Estimated by a model fitted to DFT

With ML-estimated r2SCAN meta-GGA, we obtain for Ta hopping between interstitial positions in alumina (Al2O3) [C2/m, monoclinic] (θ-phase, net charge 0) a migration barrier of 0.69 eV. Calculations on the (Lu_{Si} + Na_{i}) complex in α-quartz silica with ML-HSE06 hybrid DFT yield a binding energy (positive if they attract) (Lu_Si(0) + Na_i(+1) → Lu_Si–Na_i(+1)) of 0.63 eV. With surrogate HSE06 hybrid DFT, we obtain for F on O's site next to Mg on Sn's site in rutile SnO2 [P42/mnm] a binding energy (positive if they attract) (Fermi level at the conduction band's bottom) of 1.47 eV. With estimated HSE06 hybrid DFT, we obtain for the (Mg_{Ga} + Sr_{Ga}) complex in zinc-blende gallium arsenide a binding energy (positive if they attract) (Mg_Ga(-1) + Sr_Ga(+1) + h⁺ → Mg_Ga–Sr_Ga(+1)) of 0.38 eV. Calculations on the (Mg_{Sc} + W_{Sc}) complex in cubic scandium oxide [Ia-3, cubic] with estimated HSE06 hybrid DFT yield a binding energy (positive if they attract) (Mg_Sc(-1) + W_Sc(+2) → Mg_Sc–W_Sc(+1)) of 0.66 eV. With ML-estimated HSE06 hybrid DFT, we obtain for the (S_{F} + C_{i}) complex in calcium fluoride (CaF2) [Fm-3m, cubic] a binding energy (positive if they attract) (S_F(+1) + C_i(+4) → S_F–C_i(+5)) of -0.21 eV. With ML-predicted HSE06 hybrid DFT, we obtain for the (V_{C} + Ni_{i}) complex in cubic diamond (carbon) a binding energy (positive if they attract) (v_C(0) + Ni_i(+1) → v_C–Ni_i(+1)) of 4.95 eV. With ML-estimated HSE06 hybrid DFT, we obtain for the (W_{Hf} + Fe_{i}) complex in m-hafnium oxide a binding energy (positive if they attract) (W_Hf(-1) + Fe_i(-1) → W_Hf–Fe_i(-2)) of 0.93 eV.